Surrogate-model predictions

1. monoclinic ZrO2 in P21/c, Al on Zr's site next to interstitial Ni: ML-predicted HSE06 complex binding energy for Al<sub>Zr</sub><sup>0</sup> + Ni<sub>i</sub><sup>+3</sup> -> (Al<sub>Zr</sub>–Ni<sub>i</sub>)<sup>+3</sup> (energy released on pairing) 1.23 eV
2. ferroelectric orthorhombic hafnia, Si<sub>O</sub>-Ni<sub>i</sub> associate: ML-estimated HSE06 complex binding energy for Si<sub>O</sub><sup>+1</sup> + Ni<sub>i</sub><sup>+1</sup> -> (Si<sub>O</sub>–Ni<sub>i</sub>)<sup>+2</sup> (energy released on pairing) 1.35 eV
3. La2O3 in P-3m1, Lu migration by the interstitial mechanism, hexagonal, charge +3: surrogate HSE06 migration barrier 1.51 eV
4. cubic indium(III) oxide, Mn<sub>In</sub>-H<sub>i</sub> associate: surrogate HSE06 (remark: shallow levels aren't counted) charge-state transition level (+3/+2) referenced to the VBM 0.17 eV